{"compound": "As1 Li2 O12 P1 W2", "space_group": "#2", "method": "ML-r2SCAN", "bulk elastic modulus [GPa]": 91}
{"compound": "Ag12 As8 Fe3 Sr1", "space_group": "#36", "method": "ML-r2SCAN", "ΔH_f [eV/atom]": -0.07}
{"compound": "CdV2O6", "space_group": "C2/m", "system": "V on Cd's site", "method": "ML-r2SCAN with HSE06 band edges", "remark": "further charges may be stable", "(+/0) thermodynamic transition level above the valence band edge [eV]": 2.88}
{"compound": "Br1 Cl5 Cs2 Zr1", "space_group": "#107", "method": "ML-r2SCAN+rVV10", "conduction-band effective mass [mₑ]": 2.29}
{"compound": "La0.5Y0.5Al0.25Sc0.75O3/KTaO3 heterojunction (substrate: KTaO3(001))", "method": "an ML model of a dielectric-dependent hybrid + SOC", "remark": "this method failed a lab check", "valence band discontinuity ΔE_v (positive if higher in La0.5Y0.5Al0.25Sc0.75O3) [eV]": 0.05}
{"compound": "ordered Sr0.5Ca0.5Cu", "space_group": "#51", "method": "ML-HSE06", "estimated band gap [eV]": 0.00}
{"compound": "As4 Ga4 Si1 Sn1", "space_group": "#44", "method": "ML-r2SCAN+rVV10", "shear modulus G [GPa]": 45.8}
{"compound": "B4H10 (tetraborane(10))", "space_group": "#14", "method": "ML-r2SCAN+rVV10", "conduction-band effective mass [mₑ]": 1.77}
{"compound": "Ba3 N2 O12 Sc2 Sr1", "space_group": "#224", "method": "ML-HSEsol", "remark": "without LO-TO splitting", "top zone-centre optical mode [cm⁻¹]": 1056}
{"compound": "Cr1 O5 P1", "space_group": "#2", "method": "ML-r2SCAN+U", "remark": "without LO-TO splitting", "top zone-centre optical mode [cm⁻¹]": 1144}
{"compound": "a-As0.43Se0.32Al0.17La0.08", "method": "ML-r2SCAN+rVV10", "remark": "a learned potential made the glass", "Young's modulus [GPa]": 33.5}
{"compound": "GaAs0.3125P0.6875/In0.125Al0.875As on GaP(001)", "method": "ML-HSE06 + SOC", "remark": "this method failed a lab check", "conduction band discontinuity ΔE_c (positive if higher in In0.125Al0.875As) [eV]": -0.52}
{"compound": "a-Hf0.69Si0.23Ca0.08Ox", "method": "ML-r2SCAN+rVV10", "remark": "a learned potential made the glass", "density [g/cc]": 7.31}
{"compound": "monolayer MoSe2 on TaC(100)", "method": "ML-r2SCAN+rVV10 with HSE06 band edges", "remark": "this method failed a lab check", "φ_Bn [eV]": 0.30}
{"compound": "SrGa2Se4 (strontium selenogallate)", "space_group": "#66", "system": "neutral Se vacancy, Se-rich", "method": "ML-r2SCAN", "formation energy [eV]": 2.81}
{"compound": "La1 Ni5 Sn2", "space_group": "#71", "system": "(101) facet", "method": "ML-r2SCAN", "workfunction [eV]": 3.36}
{"compound": "SrCa3S4", "space_group": "R-3m", "method": "ML-r2SCAN, without spin-orbit coupling, over all directions", "conduction-band effective mass [mₑ]": 0.45}
{"compound": "CH6F6N3P", "space_group": "R-3m", "method": "ML-r2SCAN+rVV10", "r2SCAN-BTE orientationally averaged lattice thermal conductivity at 300 K in the isotopically pure limit [W m-1 K-1]": 1.66}
{"compound": "ZnRh2O4", "space_group": "Fd-3m", "system": "Cu on Zn's site, in the growth that favours it most", "method": "ML-r2SCAN with HSE06 band edges", "remark": "further charges may be stable", "formation energy (E_F = E_g/2) [eV]": 0.38}
{"compound": "La2 Se5 Zr1", "space_group": "#62", "method": "ML-r2SCAN", "static dielectric constant": 22.5}
{"compound": "BaGe(PO4)2", "space_group": "C2/m", "system": "F on O's site", "method": "ML-HSE06", "remark": "further charges may be stable", "(0/−) thermodynamic transition level above the valence band edge [eV]": 4.60}
{"compound": "Co2 Ga1 Zn1", "space_group": "#51", "method": "ML-r2SCAN", "plasma frequency ω_p [eV]": 4.53}
{"compound": "Rh2Ge3S3", "space_group": "R-3", "system": "P on S's site, in the growth that favours it most", "method": "ML-r2SCAN with HSE06 band edges", "remark": "further charges may be stable", "formation energy (E_F = E_g/2) [eV]": -0.10}
{"compound": "pyrochlore gadolinium stannate", "method": "ML-r2SCAN", "hole effective mass [mₑ]": 1.88}